Approximate values: calculated results with some random noise added.

For R-3m CdCl2(0001) on I41/a CaMoO4(112), the conduction-band edge of CdCl2 above that of CaMoO4 at the approximate r²SCAN+rVV10 with HSE06 band edges level of theory is -0.13 eV.
We report the approximate HSE06 pairing energy (neutral defects, energy released on pairing) for the Hf_{In}-V_{Ga} complex in monoclinic ZnGaInO4 (P2/m, no. 10, ordered alloy) (remark: Hf_In–v_Ga can rearrange into a lower defect; the host may rearrange around v_Ga(0); v_Ga can rearrange into a lower defect) as 1.48 eV.
With the approximate HSE06 functional, the metastable (+/0) donor level below the conduction band for the H_{i}-H_{i} complex in wurtzite BeO (P6_3mc, no. 186) works out to 6.71 eV.
This section concerns MnZr on an amorphous Al2O3 substrate (remark: a learned potential made the glass), whose unrelaxed work of separation in approximate r2SCAN is 3.0 J/m^2.
In the approximate r²SCAN+rVV10 with HSE06 band edges description of the HfNI/GaS vdW heterojunction (remark: this method failed a lab check: barrier for holes), the valence-band edge of GaS above that of HfNI is -1.30 eV.
Within the approximate HSE06 approximation, the energy to transfer the dopant from the Si0.75Ge0.25 interior to the interface for Zn in place of Ge or Si at the interface of Si0.75Ge0.25 on Si(001) (1.69×10¹⁴ per cm²) (remark: the alloy is an ordered stand-in) takes the value about 0.01 eV.
If approximate HSE06+SOC is used for the Ga0.75Al0.25As/Al0.5625In0.4375P heterojunction on GaAs(110), the resulting conduction-band edge of In0.4375Al0.5625P above that of Al0.25Ga0.75As is -0.25 eV.
The approximate r²SCAN with HSE06 band edges result for the φ_Bp of O-terminated diamond(001) covered by Al (remark: this method failed its lab check) is 3.0 eV.
For Au hopping between interstitial positions in corundum Al2O3 (singly negative) (remark: In r2SCAN a form with the displaced host atom further from the guest, or the host further rearranged, lies up to 0.1 eV below the lowest compact form), approximate HSE06 gives the migration barrier in all three dimensions as 1.05 eV.
